Properties predicted by machine learning for possibly hypothetical materials (not first-principles results)

We ran ML-r²SCAN+rVV10 on the (0001) surface plane of hexagonal K₂AgAuTe₂ (space group P6̄m2, #187) and found that its work function is 1.68 eV.

When the SrZr₀.₅Ti₀.₅O₃/K₀.₅Ag₀.₅TaO₃ heterojunction grown on Sr₀.₅Pb₀.₅Hf₀.₅Ti₀.₅O₃(001) is calculated with an ML model of a dielectric-dependent hybrid + spin-orbit coupling (remark: this method failed a lab check), the hole barrier from the first layer into the second is -0.36 eV.